At the ML-r²SCAN level, Ti5Al (Cmmm) shows an incompressibility of 110 GPa.